# Output of a DFT surrogate for materials that may not exist (not simulated directly)

When CaLa3Pd12 [P4/mmm] is calculated with ML-DFT-r2SCAN, the Fermi-surface rms average of vF is 6.29 ×10⁵ m/s.